Machine-learning estimates, not calculations

At the surrogate HSE06 level, interstitial H next to interstitial Li in bixbyite Sc2O3 (remark: shallow levels aren't counted) shows a transition level above valence band (+2/0) of 3.45 eV.

At the ML-predicted HSE06 level, Br occupying one C site adjacent to a single S atom replacing C in 4H-SiC (remark: shallow levels aren't counted) shows a +1/0 charge-state transition energy above the VBM of 2.87 eV.

At the surrogate HSE06 level, the nearest-neighbour pair of I on the S sublattice and Li at a site normally held by W in bulk 2H-WS2 (remark: shallow levels aren't counted) shows a transition level for -1/-2 relative to the VBM of 0.69 eV.

At the ML-HSE06 level, the nearest-neighbour configuration of interstitial Ni and the P-on-Hf substitution in o-HfO2 (Pca21) (remark: shallow levels aren't counted) shows a transition level above valence band (-1/-3) of 4.96 eV.

According to estimated HSE06, a fluorine atom occupying an oxygen site next to manganese substituting for gallium in β-Ga2O3 (remark: shallow levels aren't counted) has a thermodynamic +3/+2 level above the valence band of 0.1 eV.

At the surrogate HSE06 level, the As_Si-Zn_Si complex in α-quartz SiO2 (remark: shallow levels aren't counted) shows a ε(0/-1) above the valence band maximum of 1.86 eV.

According to ML-estimated HSE06, interstitial C adjacent to Zn occupying one Zr site in monoclinic ZrO2 (P21/c) (remark: shallow levels aren't counted) has a position of the +4/+2 level above the VBM of 0.32 eV.

According to surrogate HSE06, Sb on Zr's site next to Y on Zr's site in HfZrO4 (Pc) (an ordered alloy) (remark: shallow levels aren't counted) has a ε(+1/0) − E_V of 0.48 eV.

At the ML-estimated HSE06 level, a complex of zinc on the aluminum site and a nitrogen atom at an interstitial site in α-Al2O3 (R-3c) (remark: shallow levels aren't counted) shows a transition level above valence band (+1/0) of 2.06 eV.

At the ML-predicted HSE06 level, the nearest-neighbour pair of I on the S sublattice and the Ni_i defect in cubic ZnS (remark: shallow levels aren't counted) shows a ε(+1/-1) − E_V of 3.17 eV.

According to estimated HSE06, As on N's site next to P on N's site in bulk hexagonal BN (remark: shallow levels aren't counted) has a transition level above valence band (+2/+1) of 0.98 eV.

At the ML-predicted HSE06 level, a complex of vanadium in an interstitial position and a substitutional Sn impurity at the Mo site in 2H-MoS2 (P63/mmc) (remark: shallow levels aren't counted) shows a (0/+1) CTL above the VBM of 0.03 eV.

According to ML-estimated HSE06, a nearest-neighbor pair of an extra, interstitial In atom and P on the O site in cubic In2O3 (remark: shallow levels aren't counted) has a ε(+8/+6) referenced to the valence band edge of 0.77 eV.

At the estimated HSE06 hybrid DFT level, titanium incorporated on the zinc sublattice paired with vanadium at an interstitial site in zincite (zinc monoxide) (remark: shallow levels aren't counted) shows a transition level above valence band (+3/+2) of 1.64 eV.

At the estimated HSE06 level, a single Y atom replacing Ge immediately neighbouring Na occupying one Ge site in alpha-quartz GeO2 (P3121) (remark: shallow levels aren't counted) shows a ε(-1/-2) above the valence band maximum of 2.94 eV.

According to ML-predicted HSE06, the 1NN complex of a single Zn atom replacing W with Fe substituting for W in 2H-WSe2 (remark: shallow levels aren't counted) has a transition level above valence band (-2/-3) of 1.21 eV.

At the ML-predicted HSE06 level, substitutional O on the Sb sublattice paired with S replacing a Sb atom in zinc-blende GaSb (F-43m) (remark: shallow levels aren't counted) shows a +2/0 charge-state transition energy above the VBM of 0.18 eV.

At the ML-estimated HSE06 level, substitutional N on the C sublattice next to a Be_i interstitial in diamond (C) (remark: shallow levels aren't counted) shows a thermodynamic +1/0 level above the valence band of 3.12 eV.

According to estimated HSE06, a complex of O on the Zn sublattice and Fe on the In sublattice at nearest-neighbour separation in crystalline InGaZnO4, with Ga and Zn ordered in rows (remark: shallow levels aren't counted) has a transition level above valence band (+1/0) of 1.66 eV.

At the estimated HSE06 level, a complex of substitutional In on the P sublattice and an extra, interstitial Be atom in zinc-blende InP (F-43m) (remark: shallow levels aren't counted) shows a transition level above valence band (+1/0) of 0.46 eV.

According to estimated HSE06, Br on O's site next to interstitial Mn in HfSiO4 (I41/amd) (remark: shallow levels aren't counted) has a +1/0 charge-state transition energy above the VBM of 5.03 eV.

At the estimated HSE06 level, Mo on Ti's site next to interstitial Ti in anatase TiO2 (remark: shallow levels aren't counted) shows a (+3/+2) level measured from the valence band maximum of 3.33 eV.

At the ML-estimated HSE06 level, P at a site normally held by O in the first coordination shell of a single Fe atom replacing Y in cubic Y2O3 (Ia-3) (remark: shallow levels aren't counted) shows a ε(+2/+1) referenced to the valence band edge of 2.77 eV.

According to surrogate HSE06, a pair made of vanadium in an interstitial position and chromium in an interstitial position in diamond cubic Si (remark: shallow levels aren't counted) has a transition level above valence band (+1/0) of 1.06 eV.